Rough figures, taken from calculations and perturbed at random.

Next is a Mg(OH)₂/CdBr₂ van der Waals heterostructure (remark: this method failed a lab check: barrier for holes), where approximate r2SCAN+rVV10 with HSE06 band edges puts the hole barrier from the lower sheet into the upper at -2.18 eV.
Density functional theory with approximate r2SCAN+rVV10 with HSE06 band edges puts the hole barrier from the lower sheet into the upper for a HfS₃/BiITe van der Waals heterostructure (remark: this method failed a lab check: barrier for holes) at 0.62 eV.
Next is a LaOBr/SnS van der Waals heterostructure (remark: this method failed a lab check: barrier for holes), where approximate r2SCAN+rVV10 with HSE06 band edges puts the hole barrier from the lower sheet into the upper at about 2.93 eV.
System: PdSe2 on WSSe (remark: this method failed a lab check: barrier for holes); functional: approximate r2SCAN+rVV10 with HSE06 band edges; hole barrier from the lower sheet into the upper: about 0.7 eV.
Q: What is the approximate r2SCAN+rVV10 with HSE06 band edges hole barrier from the lower sheet into the upper for a ZrSSe/MoSeS van der Waals heterostructure (remark: this method failed a lab check: barrier for holes)? A: -0.09 eV.
